Machine-learning estimates, not calculations

| formula | theory | remark | result |
|---|---|---|---|
| WC-type ZrTe(112̄0)/triclinic CaGe₂O₅(100) junction | ML-predicted r²SCAN+rVV10 | this method failed a lab check: work of separation | interface separation energy 1.24 J/m^2 |
| Im-3m W(110) on I41/amd Sn(101) | ML-predicted r²SCAN+rVV10 | - | interface separation energy 2.97 J/m^2 |
| cubic YH₂(111)/hexagonal Co(0001) junction | ML-predicted r²SCAN+rVV10 | - | interface separation energy 2.36 J/m^2 |
| body-centered cubic Nb(111)/orthorhombic Rb₂Se₃(110) junction | ML-predicted r²SCAN+rVV10 | this method failed a lab check: work of separation | interface separation energy 2.87 J/m^2 |
| P-31m Ta2N(10-10) on R-3m Sr2NI(10-14) | ML-predicted r²SCAN+rVV10 | this method failed a lab check: work of separation | interface separation energy 1.52 J/m^2 |
| NaCl-type InTe(100)/monoclinic TiO(201̄) junction | ML-predicted r²SCAN+rVV10 | - | interface separation energy 1.48 J/m^2 |
| monoclinic BaBiO₃(101̄)/Nowotny–Juza LiZnN(110) junction | ML-predicted r²SCAN+rVV10 | - | interface separation energy 1.99 J/m^2 |
| Ba(110) on Mg-ended KMgF3(001) (cubic perovskite structure) | ML-predicted r²SCAN+rVV10 | this method failed a lab check: a work of adhesion's change between two substrates | work of interfacial separation per unit area 0.53 J/m^2 |
| P4132 Ta3Al2C(110) on Pm-3m CuAu3(110) | ML-predicted r²SCAN+rVV10 | - | interface separation energy 4 J/m^2 |
| cubic TmAu(110)/cubic LiCl(100) junction | ML-predicted r²SCAN+rVV10 | this method failed a lab check: work of separation | interface separation energy 0.54 J/m^2 |
| P21/m NbSe3(001) on Fm-3m Cu(110) | ML-predicted r²SCAN+rVV10 | - | interface separation energy 1.66 J/m^2 |
| Fm-3m K2S(110) on Fd-3m ZnAl2S4(110) | ML-predicted r²SCAN+rVV10 | - | interface separation energy 0.65 J/m^2 |
| Pm-3m LaPd3(100) on P63/mmc Ti(0001) | ML-predicted r²SCAN+rVV10 | - | interface separation energy 4.6 J/m^2 |
| ZnGa₂O₄(001) covered by NiAl(110) | ML-predicted r²SCAN+rVV10 | this method failed a lab check: a work of adhesion's change between two substrates | work of interfacial separation per unit area 1.23 J/m^2 |
| cubic PbSe(100)/cubic perovskite RbCaF₃(110) junction | ML-predicted r²SCAN+rVV10 | - | interface separation energy 0.46 J/m^2 |
| Cmcm Fe3Al2Si4(001) on Pm-3n V3Si(100) | ML-predicted r²SCAN+rVV10 | - | interface separation energy 4.54 J/m^2 |
| orthorhombic BaZnOS(110)/trigonal BaZnO₂(101̄0) junction | ML-predicted r²SCAN+rVV10 | - | interface separation energy 2.05 J/m^2 |
| CsCl-type ErMg(111)/cubic MgSe₂(100) junction | ML-predicted r²SCAN+rVV10 | this method failed a lab check: work of separation | interface separation energy 3.43 J/m^2 |
| body-centered cubic Nb(100)/tetragonal Sr₄P₂O(101) junction | ML-predicted r²SCAN+rVV10 | this method failed a lab check: work of separation | interface separation energy 1.5 J/m^2 |
| cubic NbN(100)/FeB-type TiB(001) junction | ML-predicted r²SCAN+rVV10 | - | interface separation energy 4.91 J/m^2 |
| cubic GaAs(111)B/tetragonal TlInSe₂(100) junction | ML-predicted r²SCAN+rVV10 | - | interface separation energy 0.44 J/m^2 |
| tetragonal ZrH₂(101)/hexagonal Tm(0001) junction | ML-predicted r²SCAN+rVV10 | - | interface separation energy 2.33 J/m^2 |
| rhombohedral Bi₃Se₄(0001)/hexagonal Al₅C₃N(0001) junction | ML-predicted r²SCAN+rVV10 | this method failed a lab check: work of separation | interface separation energy 0.36 J/m^2 |
| I-42m Cu2CdSnTe4(101) on I4/mmm Ba2PbO4(110) | ML-predicted r²SCAN+rVV10 | - | interface separation energy 1.18 J/m^2 |